Machine-learning estimates, not calculations

ML-predicted r²SCAN+rVV10 gives a TiSi2(111) [Fddd]/cubic Na(110) junction a work of separation of 1.2 J/m^2.
ML-predicted r²SCAN+rVV10 predicts that a cubic NbN(100)/orthorhombic InI(010) junction (remark: this method failed a lab check: work of separation) has a work of separation of 0.71 J/m^2.
ML-predicted r²SCAN+rVV10 gives a tetragonal Zr2Si(101)/trigonal SrMg2As2(10-11) junction (remark: this method failed a lab check: work of separation) a work of separation of 1.54 J/m^2.
ML-predicted r²SCAN+rVV10 predicts that Fm-3m ThN(100) on Cmcm ZrSi2(010) has a work of separation of 3.78 J/m^2.